Read every value below as a machine-learned estimate of what the stated method would give, not as a calculation or measurement. Some random noise has been added.

According to estimated HSE06, the binding energy (cost of moving the two defects far apart, all species neutral) for vanadium occupying one In site paired with substitutional P on the O site at nearest-neighbour distance in In2O3 (Ia-3) equals about 1.62 eV.
For the W_i defect at the buried interface of TiSe-covered Si(001) (remark: an idealized interface), estimated r2SCAN gives the interface segregation energy as -1.7 eV.
The estimated HSE06 prediction for the full dissociation energy (cost of separating the cluster into a vacancy and individual dopants, all neutral) of a monovacancy with two Te and two Mg substituted in its first shell in silicon is 9.2 eV.
Based on estimated HSE06, the binding energy (energy released when two neutral defects form a neutral pair) for the vanadium-on-Zn substitution next to the Zn vacancy in ZnO (P63mc) is estimated at 4.1 eV.
For tugarinovite-type MoO2(100) covered first with 7.3 atoms/nm² of S and then with Sn(100) (remark: not checked against measurements), estimated r2SCAN gives the impurity-modified work of separation as 0.7 J/m².
For a system consisting of the Cr-on-Si substitution directly beside As occupying one Si site in 4H-SiC, the estimated HSE06 binding energy (drop in energy from two distant neutral defects to one neutral pair) is about 2.8 eV.
Question: For a single Pd interstitial at the boundary between Ge(110) and a film of Rh (remark: an idealized interface), what is the interfacial segregation energy (energy at the preferred interface site, taking the semiconductor interior as zero) in estimated r2SCAN? Answer: about -1.9 eV.
According to estimated r2SCAN+rVV10, the impurity-modified work of separation for matlockite-type BiOCl(001) covered first with 5.0 atoms/nm² of N and then with Bi(0001) (remark: this method failed a lab check: a work of adhesion's change between two substrates) equals about 0.3 J/m2.
With the estimated r2SCAN+rVV10 functional, the impurity-modified work of separation for N-ended TaN(11-21) (ε-TaN structure) covered first with C at 14.3 atoms per nm² and then with Ni(001) (remark: this method has passed no lab check, and failed one on pairs that react) works out to 1.6 J/m2.
We consider the Bi(0001)/HfO2(110) (polar orthorhombic hafnia structure) junction incorporating Si at a dose of 5.5e14 cm^-2 (remark: this method failed a lab check: a work of adhesion's change between two substrates), for which the estimated r2SCAN+rVV10 relaxed work of separation is 0.7 J/m².
In this work, the interface segregation energy (referenced to the dopant inside the semiconductor, negative if the best interface site attracts it) for the Be_Si substitutional defect sitting between the Zr2Si film and the Si(111) surface (remark: an idealized interface) at the estimated r2SCAN level is -1.33 eV.
For reference, the estimated r2SCAN relaxed separation energy per unit area for Sb(0001) on S-ended 211 MAX-type Ti2SC(0001) with C at 3.8 atoms per nm² between them (remark: not checked against measurements) is about 0.03 J/m2.
For the Y_Ge substitutional defect in the first coordination shell of Sn at a site normally held by Ge in Ge (Fd-3m) (remark: all defects neutral), we find the estimated HSE06 pair binding energy to be 0.9 eV.
Entry for an extra Li atom on the monolayer and the Cr adatom on neighbouring sites in monolayer MoS2: estimated HSE06 binding energy (cost of moving the two defects far apart, all species neutral) = 1.4 eV.
Checked the estimated r2SCAN+rVV10 relaxed work of separation for Sn(100)/scheelite-type HfGeO4(001) with 5.3 atoms of N per square nanometre between film and substrate (remark: this method failed a lab check: a work of adhesion's change between two substrates) and got 0.6 J/m².
